Machine-learning estimates, not calculations

Task: estimate the ML-predicted HSE06 result for I hopping via vacancies in Ga2O3 (C2/m) (β-phase, on O's site, paired with a vacancy of O, charge +1).
Answer: activation energy for migration 3.84 eV

Task: estimate the ML-HSE06 result for He atom at an interstitial site in charge state +2 in crystalline InGaZnO4, with Ga and Zn ordered in rows.
Answer: migration enthalpy 1.19 eV

Task: estimate the ML-predicted HSE06 result for the +1 state of N substituting F and migrating via a F vacancy in CaF2 (Fm-3m) (fluorite-type).
Answer: kinetic barrier to long-range diffusion 1.3 eV

Q: What does surrogate r2SCAN give for S migration by the interstitial mechanism in AlAs (F-43m) (zinc-blende, charge +1)?
A: The kinetic barrier to long-range diffusion is 1.24 eV.

Task: estimate the ML-predicted r2SCAN result for K_int with charge +1 in InP (zinc-blende).
Answer: activation energy for migration 1.21 eV

Q: What does surrogate r2SCAN give for vacancy-assisted Mg on Zn sites (with V_Zn) with charge -2 in ZnTe (zinc-blende)?
A: The migration barrier is 1.27 eV.

Q: What does estimated r2SCAN give for interstitially diffusing Hf in charge state +4 in zinc-blende CdTe?
A: The migration barrier is 1.48 eV.

Task: estimate the ML-predicted r2SCAN result for the interstitial Al atom in charge state -1 in Si2N2O (orthorhombic).
Answer: kinetic barrier to long-range diffusion 1.35 eV

Q: What does ML-r2SCAN give for interstitially diffusing S in charge state 0 in garnet Y3Al5O12?
A: The hopping barrier for long-range diffusion is 0.84 eV.

Task: estimate the ML-estimated r2SCAN result for Mo in interstitial configuration in the +6 charge state in rutile TiO2.
Answer: rate-limiting migration barrier 1.28 eV

Q: What does ML-predicted r2SCAN give for the 0 state of mobile interstitial Hf in β-Si3N4?
A: The kinetic barrier to long-range diffusion is 0.64 eV.

Task: estimate the ML-predicted HSE06 result for In-site Lu with an adjacent In vacancy, q = -3 in In2O3 (Ia-3) (bixbyite).
Answer: migration barrier 2.51 eV

Task: estimate the ML-r2SCAN result for interstitial As atoms in charge state +3 in zircon, ZrSiO4.
Answer: diffusion barrier 1.26 eV

Task: estimate the ML-estimated HSE06 result for Lu(i) [+1] in rock-salt MgO.
Answer: migration energy 1.59 eV

Q: What does ML-r2SCAN give for Sn migration by the interstitial mechanism in ZnSe (F-43m) (zinc-blende, charge 0)?
A: The energy barrier for diffusion (excluding formation) is 0.71 eV.

Q: What does ML-HSE06 give for diffusing Ga interstitials carrying total charge +1 in LiTaO3 (rhombohedral)?
A: The migration energy is 1.09 eV.